Machine-learning estimates, not calculations

Task: estimate the ML-r2SCAN+rVV10 result for cubic LaS(100)/orthorhombic Sr₃P₄(010) (remark: this method failed a lab check: work of separation).
Answer: work of separation (WoS) 0.73 J m⁻²

Q: What does ML-r2SCAN+rVV10 give for hexagonal Sr(0001)/hexagonal Er(10-11)?
A: The work of separation (WoS) is 1.38 J m⁻².

Task: estimate the ML-r2SCAN+rVV10 result for orthorhombic Cr₃C₂(101)/tetragonal Pt₂Si(112).
Answer: work of separation (WoS) 3.62 J m⁻²

Task: estimate the ML-r2SCAN+rVV10 result for cubic TiTc(100)/tetragonal ZnAl₂Te₄(100) (remark: this method failed a lab check: work of separation).
Answer: work of separation (WoS) 1.87 J m⁻²

Task: estimate the ML-r2SCAN+rVV10 result for cubic Ir(110)/cubic TiN(100).
Answer: work of separation (WoS) 3.16 J m⁻²

Q: What does ML-r2SCAN+rVV10 give for cubic FeNi₃(110)/rhombohedral GeTe(11-20) (remark: this method failed a lab check: work of separation)?
A: The work of separation (WoS) is 2.63 J m⁻².

Task: estimate the ML-r2SCAN+rVV10 result for tetragonal FePt(001)/cubic LaSn₃(111).
Answer: work of separation (WoS) 3.16 J m⁻²

Q: What does ML-r2SCAN+rVV10 give for the Mg(0001)/rutile-type TiO₂(110) interface (remark: this method failed a lab check: a work of adhesion's change between two substrates)?
A: The interfacial cleavage energy is 1.83 J m⁻².

Task: estimate the ML-r2SCAN+rVV10 result for I4/mcm SrS2(100) on P4mm BaTiO3(100).
Answer: work of separation (WoS) 1.14 J m⁻²

Q: What does ML-r2SCAN+rVV10 give for Fm-3m VN(100) on Cmce LaOS(201) (remark: this method failed a lab check: work of separation)?
A: The work of separation (WoS) is 1.05 J m⁻².

Q: What does ML-r2SCAN+rVV10 give for the Zn(0001)/Al-terminated LiAlO₂(101) interface (remark: this method failed a lab check: a work of adhesion's change between two substrates)?
A: The interfacial cleavage energy is 0.79 J m⁻².

Task: estimate the ML-r2SCAN+rVV10 result for cubic Ir(111)/orthorhombic ScAlN₂(010) [wurtzite (10-10)] (remark: this method failed a lab check: work of separation).
Answer: work of separation (WoS) 2.58 J m⁻²

Q: What does ML-r2SCAN+rVV10 give for orthorhombic SrRuO₃(010)/tetragonal BaTe₃(001) (remark: this method failed a lab check: work of separation)?
A: The work of separation (WoS) is 0.78 J m⁻².

Q: What does ML-r2SCAN+rVV10 give for tetragonal Mo₂N(001)/tetragonal AgLaOS(102) (remark: this method failed a lab check: work of separation)?
A: The work of separation (WoS) is 1.65 J m⁻².

Task: estimate the ML-r2SCAN+rVV10 result for orthorhombic Cu₃Al(001)/cubic TiRe(100).
Answer: work of separation (WoS) 4.08 J m⁻²

Task: estimate the ML-r2SCAN+rVV10 result for P4/mmm MnIr(112) on I4/mmm Gd2BiO2(103).
Answer: work of separation (WoS) 2.21 J m⁻²

Task: estimate the ML-r2SCAN+rVV10 result for rhombohedral CaCN₂(11-20)/cubic C(111).
Answer: work of separation (WoS) 1.16 J m⁻²

Q: What does ML-r2SCAN+rVV10 give for orthorhombic NiB(111)/cubic CoGa(110)?
A: The work of separation (WoS) is 3.38 J m⁻².

Task: estimate the ML-r2SCAN+rVV10 result for cubic Pd₃Sn(110)/tetragonal LaSF(001) (remark: this method failed a lab check: work of separation).
Answer: work of separation (WoS) 1.61 J m⁻²

Task: estimate the ML-r2SCAN+rVV10 result for cubic ThO₂(111)/cubic ZnS(110).
Answer: work of separation (WoS) 0.62 J m⁻²

Task: estimate the ML-r2SCAN+rVV10 result for monoclinic BiVO₄(010)/rhombohedral BaTiF₆(10-10).
Answer: work of separation (WoS) 0.44 J m⁻²

Q: What does ML-r2SCAN+rVV10 give for tetragonal Mo₃B₂(110)/trigonal SrMg₂Bi₂(0001) (remark: this method failed a lab check: work of separation)?
A: The work of separation (WoS) is 1.93 J m⁻².

Task: estimate the ML-r2SCAN+rVV10 result for the Au(001)/Mo₂B(101) interface (remark: this method has passed no lab check, and failed one on pairs that react).
Answer: interfacial cleavage energy 3.44 J m⁻²

Q: What does ML-r2SCAN+rVV10 give for P63/mmc Zr(10-11) on C2/m CuAl(10-1)?
A: The work of separation (WoS) is 3.33 J m⁻².

Q: What does ML-r2SCAN+rVV10 give for TiSi₂(111) (Fddd)/hexagonal YSi₂(10-11)?
A: The work of separation (WoS) is 1.63 J m⁻².

Task: estimate the ML-r2SCAN+rVV10 result for tetragonal Ni₃P(110)/cubic LaMg(100).
Answer: work of separation (WoS) 2.85 J m⁻²

Task: estimate the ML-r2SCAN+rVV10 result for hexagonal MoP(10-11)/hexagonal MgB₂(10-11).
Answer: work of separation (WoS) 2.99 J m⁻²

Task: estimate the ML-r2SCAN+rVV10 result for the K(110)/CaF₂(110) interface (remark: this method failed a lab check: a work of adhesion's change between two substrates).
Answer: interfacial cleavage energy 0.39 J m⁻²

Task: estimate the ML-r2SCAN+rVV10 result for hexagonal LiPd(10-10)/cubic Y₂C₃(100).
Answer: work of separation (WoS) 2.53 J m⁻²

Task: estimate the ML-r2SCAN+rVV10 result for cubic FeNi₃(100)/cubic ScPd₃(100).
Answer: work of separation (WoS) 3.89 J m⁻²

Task: estimate the ML-r2SCAN+rVV10 result for hexagonal Hf(10-11)/cubic Pd₁₃Te₃(100).
Answer: work of separation (WoS) 4.44 J m⁻²

Q: What does ML-r2SCAN+rVV10 give for orthorhombic Ag₂SO₄(001)/cubic K₂S(111)?
A: The work of separation (WoS) is 0.46 J m⁻².